Surrogate-model predictions

ML-r2SCAN+rVV10 gives the TaMoN (001) [P4/nmm]/PbTiO3 (100) [Pm-3m] interface (remark: this method failed a lab check: work of separation) a work of separation per unit area of 1.87 J m-2.
ML-r2SCAN+rVV10 predicts that P-62m Pt2Ge(10-10) on P63/mmc Cd(0001) has a work of separation per unit area of 2.11 J m-2.
ML-r2SCAN+rVV10 predicts that the Al (111) [Fm-3m]/BaO (100) [Fm-3m] interface (remark: this method failed a lab check: work of separation) has a work of separation per unit area of 0.93 J m-2.
ML-r2SCAN+rVV10 gives the CaAgAs (10-10) [P-62m]/BN (110) [F-43m] interface a work of separation per unit area of 0.96 J m-2.
ML-r2SCAN+rVV10 predicts that the GaP (100) [F-43m]/BiO2 (100) [C2/c] interface has a work of separation per unit area of 3.95 J m-2.
ML-r2SCAN+rVV10 predicts that the ZrN (100) [Fm-3m]/NbIr3 (110) [Pm-3m] interface has a work of separation per unit area of 3.54 J m-2.
ML-r2SCAN+rVV10 predicts that the Ta3Al2C (110) [P4_132]/YSi2 (001) [I4_1/amd] interface has a work of separation per unit area of 3.28 J m-2.
ML-r2SCAN+rVV10 predicts that Fm-3m Al(100) on P21 HfZrO4(001) [ferroelectric hafnia (100)] (remark: this method failed a lab check: work of separation) has a work of separation per unit area of 1.17 J m-2.
ML-r2SCAN+rVV10 predicts that Zr (0001)/MgGa2O4 (001) (spinel type) (remark: this method failed a lab check: a work of adhesion's change between two substrates) has an interface separation energy of 2.37 J m-2.
ML-r2SCAN+rVV10 gives Fm-3m Cu(110) on P63/mcm Nb5N6(10-12) a work of separation per unit area of 2.48 J m-2.
ML-r2SCAN+rVV10 gives F-43m SiC(100) on F-43m TiPtGe(110) a work of separation per unit area of 4.39 J m-2.
ML-r2SCAN+rVV10 gives the Mg (0001) [P6_3/mmc]/LaP (100) [Fm-3m] interface (remark: this method failed a lab check: work of separation) a work of separation per unit area of 0.9 J m-2.
ML-r2SCAN+rVV10 predicts that I4/mmm Pr2O2Te(101) on R-3m Bi2Te3(0001) has a work of separation per unit area of 0.4 J m-2.
ML-r2SCAN+rVV10 gives the TmTl (111) [Pm-3m]/RbDyO2 (0001) [R-3m] interface (remark: this method failed a lab check: work of separation) a work of separation per unit area of 0.44 J m-2.
ML-r2SCAN+rVV10 gives P63/mmc Ta3AlC2(0001) on P63/mmc MoTe2(0001) (remark: this method failed a lab check: work of separation) a work of separation per unit area of 1.66 J m-2.
ML-r2SCAN+rVV10 gives Fm-3m Rh2P(111) on Cmcm VB(010) a work of separation per unit area of 4.01 J m-2.
ML-r2SCAN+rVV10 predicts that the Re (10-11) [P6_3/mmc]/LaCu2 (0001) [P6/mmm] interface has a work of separation per unit area of 3.89 J m-2.
ML-r2SCAN+rVV10 predicts that the CaZrO3 (010) [Pnma]/ZnGa2Se4 (001) [I-4] interface has a work of separation per unit area of 1.53 J m-2.
ML-r2SCAN+rVV10 predicts that the GaF3 (10-14) [R-3c]/K2SnCl6 (110) [Fm-3m] interface has a work of separation per unit area of 0.6 J m-2.
ML-r2SCAN+rVV10 gives Pnma Ni2Ge(001) on P-3m1 TiTe2(0001) a work of separation per unit area of 1.45 J m-2.
ML-r2SCAN+rVV10 predicts that Fm-3m Al(110) on Fm-3m Ca(100) has a work of separation per unit area of 1.84 J m-2.
ML-r2SCAN+rVV10 predicts that the TbHg (100) [Pm-3m]/W (100) [Pm-3n] interface has a work of separation per unit area of 4.22 J m-2.
ML-r2SCAN+rVV10 gives P4/mmm NbIr(110) on I-42d MgSiAs2(101) (remark: this method failed a lab check: work of separation) a work of separation per unit area of 2.87 J m-2.
ML-r2SCAN+rVV10 predicts that P63/mmc Ti2GaN(0001) on F-43m InAs(111)A (remark: this method failed a lab check: work of separation) has a work of separation per unit area of 3.25 J m-2.